Estimated by a model fitted to DFT

Crystal, Functional, Work of separation [J/m²]
rhombohedral SrSn2As2(0001) on top of cubic TbTe(100), ML-predicted r²SCAN+rVV10, 0.52